Values estimated by a neural network for real and hypothetical materials:

At the ML model of a dielectric-dependent hybrid + SOC level, the junction between β-Al0.75In0.5Ga0.75O3 and β-Ga1.25Al0.75O3 on β-Al0.25In0.25Ga1.5O3(−201) (remark: this method failed a lab check) shows an electron barrier from the first layer into the second of 0.28 eV.

At the ML model of a dielectric-dependent hybrid + SOC level, β-Al1.25In0.5Ga0.25O3/β-Al1.25In0.25Ga0.5O3 on β-Ga2O3(001) (remark: this method failed a lab check) shows an electron barrier from the first layer into the second of 0.22 eV.

At the ML model of a dielectric-dependent hybrid + SOC level, the junction between β-Al1.25In0.25Ga0.5O3 and β-Al1.5In0.25Ga0.25O3 on β-Al0.25Ga1.75O3(−201) (remark: this method failed a lab check) shows an electron barrier from the first layer into the second of 0.24 eV.

According to an ML model of a dielectric-dependent hybrid + SOC, β-Al1.5In0.25Ga0.25O3/β-Al0.75In0.25GaO3 on β-Al0.5Ga1.5O3(−201) (remark: this method failed a lab check) has an electron barrier from the first layer into the second of -0.49 eV.

According to an ML model of a dielectric-dependent hybrid + SOC, the junction between KNbO3 and BaTi0.75Sn0.25O3 on BaTiO3(001) (remark: this method failed a lab check) has an electron barrier from the first layer into the second of 0.51 eV.

At the ML model of a dielectric-dependent hybrid + SOC level, the junction between PbTiO3 and KNb0.25Ta0.75O3 on KNbO3(001) (remark: this method failed a lab check) shows an electron barrier from the first layer into the second of -0.04 eV.

At the ML model of a dielectric-dependent hybrid + SOC level, the junction between β-Ga1.75In0.25O3 and β-AlGaO3 on β-Ga2O3(010) (remark: this method failed a lab check) shows an electron barrier from the first layer into the second of 1.32 eV.

At the ML model of a dielectric-dependent hybrid + SOC level, the junction between Ca0.5Pb0.5Hf0.25Sn0.75O3 and SrZrO3 on NdGaO3(001) (remark: this method failed a lab check) shows an electron barrier from the first layer into the second of 0.40 eV.

At the ML model of a dielectric-dependent hybrid + SOC level, the junction between NaNbO3 and NaTaO3 on K0.5Na0.5Ta0.25Nb0.75O3(001) (remark: this method failed a lab check) shows an electron barrier from the first layer into the second of 0.73 eV.

According to an ML model of a dielectric-dependent hybrid + SOC, β-In0.25Ga1.75O3/β-AlGaO3 on β-Al1.25Ga0.75O3(010) (remark: this method failed a lab check) has an electron barrier from the first layer into the second of 1.49 eV.

At the ML model of a dielectric-dependent hybrid + SOC level, the junction between β-Al0.5In0.25Ga1.25O3 and β-Al1.25In0.25Ga0.5O3 on β-Ga2O3(001) (remark: this method failed a lab check) shows an electron barrier from the first layer into the second of 0.47 eV.

At the ML model of a dielectric-dependent hybrid + SOC level, the junction between β-Al0.5In0.25Ga1.25O3 and β-Al1.25In0.5Ga0.25O3 on β-In0.5Ga1.5O3(001) (remark: this method failed a lab check) shows an electron barrier from the first layer into the second of 0.30 eV.